Machine-learning estimates, not calculations

ML-estimated r2SCAN+rVV10 predicts that Ag (001) deposited on B-terminated CuAl2-type W2B (001) (remark: this method has passed no lab check, and failed one on pairs that react) has a reversible work per unit area to separate the interface into two free surfaces of 2.38 J/m².
ML-estimated r2SCAN+rVV10 predicts that I4/mcm CoSn2(110) on Pnma SnSe(100) (remark: this method failed a lab check: work of separation) has a work per unit area to separate the interface into two free surfaces of 0.76 J/m².
ML-estimated r2SCAN+rVV10 gives cubic Co2MnSi (110) covered by MoSi2-type TaNi2 (001) a work per unit area to separate the interface into two free surfaces of 4.26 J/m².
ML-estimated r2SCAN+rVV10 gives orthorhombic V2B3 (010) covered by anti-ThCr2Si2-type Gd2BiO2 (001) a work per unit area to separate the interface into two free surfaces of 2.64 J/m².
ML-estimated r2SCAN+rVV10 gives tetragonal Ba2PbO4 (001) covered by cubic PbS (111) a work per unit area to separate the interface into two free surfaces of 0.56 J/m².
ML-estimated r2SCAN+rVV10 gives rock-salt LaBi (100) covered by L12 HfIr3 (111) a work per unit area to separate the interface into two free surfaces of 2.52 J/m².
ML-estimated r2SCAN+rVV10 gives hexagonal SrIn2P2 (0001) covered by tetragonal PrOI (001) a work per unit area to separate the interface into two free surfaces of 0.32 J/m².
ML-estimated r2SCAN+rVV10 gives tetragonal CuAu (101) covered by fcc Au (111) a work per unit area to separate the interface into two free surfaces of 2.49 J/m².
ML-estimated r2SCAN+rVV10 predicts that tetragonal Cu2HgGeS4 (001) covered by hexagonal Co (10-10) (remark: this method failed a lab check: work of separation) has a work per unit area to separate the interface into two free surfaces of 2.18 J/m².
ML-estimated r2SCAN+rVV10 gives cubic MgAu (110) covered by B2 HoRh (110) a work per unit area to separate the interface into two free surfaces of 2.47 J/m².
ML-estimated r2SCAN+rVV10 gives R-3m Ba2PCl(0001) on Pnma BaCu2Se2(001) a work per unit area to separate the interface into two free surfaces of 0.79 J/m².
ML-estimated r2SCAN+rVV10 predicts that wurtz-stannite Cu2ZnSiS4 (010) covered by trigonal Zr5Te6 (10-10) (remark: this method failed a lab check: work of separation) has a work per unit area to separate the interface into two free surfaces of 0.41 J/m².
ML-estimated r2SCAN+rVV10 gives tetragonal PbF4 (001) covered by rock-salt HgPo (100) (remark: this method failed a lab check: work of separation) a work per unit area to separate the interface into two free surfaces of 0.75 J/m².
ML-estimated r2SCAN+rVV10 gives cubic YPd3 (111) covered by cubic LaB6 (111) a work per unit area to separate the interface into two free surfaces of 3.26 J/m².
ML-estimated r2SCAN+rVV10 gives R-3c NdAlO3(10-14) on F-43m GaP(110) a work per unit area to separate the interface into two free surfaces of 0.97 J/m².
ML-estimated r2SCAN+rVV10 predicts that Pnma ZrPtGe(001) on P21/c HfO2(10-1) (remark: this method failed a lab check: work of separation) has a work per unit area to separate the interface into two free surfaces of 1.59 J/m².
ML-estimated r2SCAN+rVV10 gives bcc Ta (100) covered by A15 Cr3Si (110) a work per unit area to separate the interface into two free surfaces of 5.24 J/m².
ML-estimated r2SCAN+rVV10 gives hexagonal LaZn5 (0001) covered by tetragonal Hf2Si (001) a work per unit area to separate the interface into two free surfaces of 3.43 J/m².
ML-estimated r2SCAN+rVV10 gives P6/mmm BaAg5(11-21) on P3221 SiO2(10-10) (remark: this method failed a lab check: work of separation) a work per unit area to separate the interface into two free surfaces of 2.1 J/m².
ML-estimated r2SCAN+rVV10 gives Hf (0001) deposited on wolframite-type MgWO4 (−111) (remark: this method failed a lab check: a work of adhesion's change between two substrates) a reversible work per unit area to separate the interface into two free surfaces of 2.94 J/m².
ML-estimated r2SCAN+rVV10 predicts that P6/mmm SrPd5(11-21) on P-6m2 LiPd(10-10) has a work per unit area to separate the interface into two free surfaces of 2.62 J/m².
ML-estimated r2SCAN+rVV10 gives hexagonal Hf5Ge3 (10-10) covered by bcc Nb (110) a work per unit area to separate the interface into two free surfaces of 4.43 J/m².
ML-estimated r2SCAN+rVV10 predicts that cubic CeO2 (111) covered by trigonal SnSe2 (0001) has a work per unit area to separate the interface into two free surfaces of 0.5 J/m².
ML-estimated r2SCAN+rVV10 gives cubic ZnFe2O4 (100) covered by cubic TiC (100) (remark: this method failed a lab check: work of separation) a work per unit area to separate the interface into two free surfaces of 1.92 J/m².